Surrogate-model predictions

With ML-r2SCAN+rVV10, we obtain for AlSb(110) [F-43m]/RuAs2(001) [Pnnm] a work per unit area to separate the interface into two free surfaces of 1.5 J m-2.
With ML-r2SCAN+rVV10, we obtain for P42/mnm CrO2(110) on Fm-3m Cu(111) a work per unit area to separate the interface into two free surfaces of 1.7 J m-2.
Calculations on Pnma YF3(010) on I-42d ZnSnSb2(100) with ML-r2SCAN+rVV10 yield a work per unit area to separate the interface into two free surfaces of 0.2 J m-2.
With ML-r2SCAN+rVV10, we obtain for TiB(001) [Pnma]/Li(110) [Im-3m] a work per unit area to separate the interface into two free surfaces of 2.1 J m-2.
Calculations on SrHBr(001) [P4/nmm]/In4Se3(010) [Pnnm] with ML-r2SCAN+rVV10 yield a work per unit area to separate the interface into two free surfaces of 0.2 J m-2.
Calculations on MoB(001) [I4_1/amd]/ZrRu(111) [Pm-3m] with ML-r2SCAN+rVV10 yield a work per unit area to separate the interface into two free surfaces of 4.6 J m-2.
With ML-r2SCAN+rVV10, we obtain for I4/mcm Mo2B(001) on P63mc MoN(10-10) a work per unit area to separate the interface into two free surfaces of 5 J m-2.
Calculations on MoP(10-10) [P-6m2]/V3Si(100) [Pm-3n] with ML-r2SCAN+rVV10 yield a work per unit area to separate the interface into two free surfaces of 4.4 J m-2.
Calculations on C2/m Ni3Sn4(20-1) on F-43m GaAs(111)A with ML-r2SCAN+rVV10 (remark: this method failed a lab check: work of separation) yield a work per unit area to separate the interface into two free surfaces of 1.4 J m-2.
Calculations on ThN(111) [Fm-3m]/MoO3(100) [Pnma] with ML-r2SCAN+rVV10 (remark: this method failed a lab check: work of separation) yield a work per unit area to separate the interface into two free surfaces of 5.5 J m-2.
Calculations on MnPd(101) [P4/mmm]/RuAl(110) [Pm-3m] with ML-r2SCAN+rVV10 yield a work per unit area to separate the interface into two free surfaces of 3.5 J m-2.
Calculations on TaC(100) [Fm-3m]/PdTe(10-11) [P6_3/mmc] with ML-r2SCAN+rVV10 yield a work per unit area to separate the interface into two free surfaces of 1.5 J m-2.
Calculations on Cu2SnTe3(101) [Imm2]/ZrSi(010) [Cmcm] with ML-r2SCAN+rVV10 yield a work per unit area to separate the interface into two free surfaces of 1.2 J m-2.
Calculations on GeF2(011) [P2_12_12_1]/BeAl2O4(010) [Pnma] with ML-r2SCAN+rVV10 yield a work per unit area to separate the interface into two free surfaces of 1.3 J m-2.
Calculations on Ta5B6(010) [Cmmm]/Co2Si(100) [Pnma] with ML-r2SCAN+rVV10 yield a work per unit area to separate the interface into two free surfaces of 5.8 J m-2.
With ML-r2SCAN+rVV10, we obtain for Dy2O2Te(101) [I4/mmm]/GeO2(110) [P4_2/mnm] a work per unit area to separate the interface into two free surfaces of 1.3 J m-2.
With ML-r2SCAN+rVV10, we obtain for Hf2Si(001) [I4/mcm]/HfN(100) [Fm-3m] a work per unit area to separate the interface into two free surfaces of 3.4 J m-2.
With ML-r2SCAN+rVV10, we obtain for TaP(001) [I4_1md]/NbAs(101) [I4_1md] a work per unit area to separate the interface into two free surfaces of 4.2 J m-2.
Calculations on Cu3Au(110) [Pm-3m]/PrMg(100) [Pm-3m] with ML-r2SCAN+rVV10 yield a work per unit area to separate the interface into two free surfaces of 2.7 J m-2.
With ML-r2SCAN+rVV10, we obtain for Na(110) [Im-3m]/AlWO4(20-1) [C2/m] (remark: this method failed a lab check: work of separation) a work per unit area to separate the interface into two free surfaces of 1.7 J m-2.
Calculations on Pm-3m LaMg(111) on R-3m Y2C(0001) with ML-r2SCAN+rVV10 yield a work per unit area to separate the interface into two free surfaces of 1.7 J m-2.
With ML-r2SCAN+rVV10, we obtain for Pm-3m NiAl(111) on P-3m1 CaMg2N2(0001) (remark: this method failed a lab check: work of separation) a work per unit area to separate the interface into two free surfaces of 1.8 J m-2.
Calculations on Pmmn Cu3Al(001) on Fm-3m Ni(111) with ML-r2SCAN+rVV10 yield a work per unit area to separate the interface into two free surfaces of 4.1 J m-2.
Calculations on TaMoN(001) [P4/nmm]/BP(110) [F-43m] with ML-r2SCAN+rVV10 (remark: this method failed a lab check: work of separation) yield a work per unit area to separate the interface into two free surfaces of 1.5 J m-2.
With ML-r2SCAN+rVV10, we obtain for I4/mcm Mo5Ge3(101) on Fm-3m Ag(110) a work per unit area to separate the interface into two free surfaces of 2.2 J m-2.
With ML-r2SCAN+rVV10, we obtain for RuB2(001) [Pmmn]/InGaSb2(100) [P-4m2] [zincblende (110)] (remark: this method failed a lab check: work of separation) a work per unit area to separate the interface into two free surfaces of 2.2 J m-2.
Calculations on In2Si2O7(110) [C2/m]/K2PtS2(001) [Immm] with ML-r2SCAN+rVV10 yield a work per unit area to separate the interface into two free surfaces of 0.4 J m-2.
Calculations on V6Si5(110) [Ibam]/PtCoO2(11-20) [R-3m] with ML-r2SCAN+rVV10 yield a work per unit area to separate the interface into two free surfaces of 3.3 J m-2.
With ML-r2SCAN+rVV10, we obtain for Ta(110) [Im-3m]/Y4C5(100) [Pbam] a work per unit area to separate the interface into two free surfaces of 2.2 J m-2.
With ML-r2SCAN+rVV10, we obtain for P42/mnm IrO2(100) on Fddd TiGe2(010) a work per unit area to separate the interface into two free surfaces of 3.8 J m-2.
Calculations on Pt(111) [Fm-3m]/ZrGe2(001) [Cmcm] with ML-r2SCAN+rVV10 yield a work per unit area to separate the interface into two free surfaces of 3.8 J m-2.
With ML-r2SCAN+rVV10, we obtain for Ag2O(110) [Pn-3m]/InS(100) [Pnnm] a work per unit area to separate the interface into two free surfaces of 0.8 J m-2.